Sr₂ScInBi₂As₂Pt₄ [Pmmn] by ML-HSE06 => estimated energy gap 0.00 eV
CuBiO₃ [C2/m] by ML-HSE06 => estimated energy gap 1.23 eV
C₉BrCl₂O₄F₂ [P2₁/c] by ML-HSE06 => estimated energy gap 2.37 eV
CaAg8Mg15Lu8Te32 [I-4] by ML-HSEsol => estimated energy gap 2.28 eV
DyPdSb [P63mc] by ML-HSE06 (remark: 4f levels left out) => estimated energy gap 0.00 eV
Rb₂NiPt₂Se₄ [Fmmm] by ML-HSE06 => estimated energy gap 1.72 eV
NaCrGeSe3 [P21/m] by ML-HSE06 => estimated energy gap 1.21 eV
Pm31ZnSb31S [Cm] by ML-HSEsol (remark: 4f levels left out) => estimated energy gap 0.00 eV
CaSc₂Sn₃Au₃ [F-43m] by ML-HSE06 => estimated energy gap 0.00 eV
PdF₂ [Pbcn] by ML-HSE06 => estimated energy gap 3.05 eV
Hf₁₆Si₂₁GeTe₃P₇ [P2/m] by ML-HSE06 => estimated energy gap 0.00 eV
Sr₂Pb₂DyCu₃O₈ [P4/mmm] by ML-HSE06 (remark: 4f levels left out) => estimated energy gap 2.07 eV
Mn₁₀Ge₂O₁₇ [P2₁2₁2₁] by ML-HSE06 => estimated energy gap 2.17 eV
Y₆Li₂O [P2₁/c] by ML-HSE06 => estimated energy gap 0.00 eV
Ba2In2(B2O5)(BO3)2 [C2/c] by ML-HSE06 => estimated energy gap 4.96 eV
Ra₆N₃HBr₂ [P-3m1] by ML-HSE06 => estimated energy gap 1.67 eV
Sr₈AuBi₅ [Pnma] by ML-HSE06 => estimated energy gap 0.83 eV
Sr(SeH)I [P6₃mc] by an ML model of an optimally tuned hybrid with spin-orbit coupling => estimated energy gap 5.65 eV
LiCu₂SbS₄ [I-42m] by ML-GW (G₀W₀@r2SCAN) => estimated energy gap 0.73 eV
K2NbMo7S16 [P1] by ML-DD-RSH-CAM with spin-orbit coupling => estimated energy gap 1.42 eV
Pd5Al [Cmmm] by ML-HSE06 => estimated energy gap 0.00 eV
CaPdAs₂O₇ [P1] by ML-HSE06 => estimated energy gap 2.88 eV
Mn₂InO₅ [Cmcm] by ML-HSE06 => estimated energy gap 0.00 eV
Sn₅GeTe₇ [C2/m] by ML-HSE06 => estimated energy gap 0.00 eV
B10H12INO6S [P1] by ML-HSE06 => estimated energy gap 5.17 eV
Be₂Cd₃Sn₃Te₈ [P-1] by ML-HSE06 => estimated energy gap 1.25 eV
Hg2Sb3Br [Pbcn] by ML-HSE06 => estimated energy gap 1.26 eV
K₂Zr₂S₅ [C2/c] by ML-HSE06 => estimated energy gap 2.42 eV
Cs₆RbNaPb₈ [Pa-3] by ML-HSE06 => estimated energy gap 1.23 eV
In₃LaN₄ [P6₃mc] by ML-HSE06 => estimated energy gap 1.30 eV
YInSe₂ [R-3m] by an ML model of an optimally tuned hybrid with spin-orbit coupling => estimated energy gap 1.38 eV
CaHgCd₂Te₄ [Pmn2₁] by ML-HSE06 => estimated energy gap 1.80 eV